## monolayer WS2 on PdBi2
ML-r²SCAN+rVV10 with HSE06 band edges results
remark: this method failed a lab check
φ_Bn: 0.34 eV

## 1L-GaS on a Pd(110) electrode
ML-r²SCAN+rVV10 with HSE06 band edges results
remark: this method failed a lab check
φ_Bn: 1.11 eV

## 1L-MoSSe (Se side down) on a HfSiS electrode
ML-r²SCAN+rVV10 with HSE06 band edges results
remark: this method failed a lab check
φ_Bn: 1.17 eV

## 1L-WSSe (Se side down) on a Fe(110) electrode
ML-r²SCAN+rVV10 with HSE06 band edges results
remark: this method failed a lab check
φ_Bn: 0.94 eV